Rough figures, taken from calculations and perturbed at random.

As for titanium diffusing interstitially in rhombohedral AlLaO₃ (q = +2) (remark: At the highest saddle the closed shell isn't the lowest electronic state; If the spin changes on the way, to 2 unpaired electrons, the barrier in r2SCAN could be as low as 0.64 eV; If the spin changes on the way, to 2 unpaired electrons, the barrier in HSE06 could be as low as 0.59 eV), the energy barrier for migration along [1 2 1̄] with approximate HSE06 comes out at about 1.36 eV.
The entry for Ga on Sn's site next to In on Sn's site in rutile SnO2 (P42/mnm) records the approximate r2SCAN ΔE relative to the closest pair (lowest found, q = -2, d = 4.76 Å) as -0.24 eV.
In approximate r2SCAN, the energy of segregation to the interface from within Si₀.₇₅Ge₀.₂₅ associated with Zn in place of Ge or Si at the interface of Si0.75Ge0.25 on Si(110) (1.19×10¹⁴ per cm²) (remark: the alloy is an ordered stand-in) is about -0.04 eV.
Method: approximate HSE06; property: metastable E(1+/0) - E_VBM; structure: oxygen replacing nitrogen paired with hydrogen in an interstitial position in wurtzite AlN (P6₃mc, #186); value: about 1.3 eV.
The value we adopt for the approximate HSE06 energy of segregation to the interface from within InP of N in place of As or P at the interface of In0.5Al0.5As on InP(001) (1.43×10¹⁴ per cm²) is about -0.30 eV.
The approximate r2SCAN functional places the ΔE vs. main interface site (As site, GaAs atomic layer 8) for the Al₀.₂₅Ga₀.₇₅As/GaAs(001) heterojunction with an interfacial O_As defect (sheet concentration of 1.56×10¹⁴ atoms/cm²) at about 0.54 eV.
Going by approximate HSE06, the E(5+/3+) - E_VBM for carbon replacing oxygen paired with nitrogen replacing oxygen in polar orthorhombic HfO₂ (Pca2₁, #29) (remark: C_O–N_O(+5) may not be converged) should be about 2.31 eV.
The approximate HSE06 data give the Eb (isolated defects minus complex) for EF at the CBM for phosphorus replacing carbon paired with oxygen in an interstitial position in 4H-CSi as 0.87 eV.
For silver diffusing interstitially in orthorhombic F₃Y (q = 0, unpaired electrons: 1), the approximate r2SCAN energy barrier for migration along [0 1 0] is 0.89 eV.
For Si migration by the interstitial mechanism in ZnO (P63mc, wurtzite, charge +4), the approximate HSE06 migration barrier within the (0 0 1) plane is about 2.98 eV.
We consider aluminum diffusing interstitially in α-quartz O₂Si (q = +3), for which the approximate HSE06 energy barrier for migration along [0 0 1] is about 0.1 eV.
For the E_seg (bulk → site) of the In-for-Ge substitution at plane 3, site 4 (2 Ge + 2 Si coordination) in a-Ti₀.₅₀(Si,Ge)0.50-on-Si₀.₅Ge₀.₅ contact sample 9, approximate r2SCAN (Ansatz, unrelaxed, spin orbit: False) yields -0.75 eV.
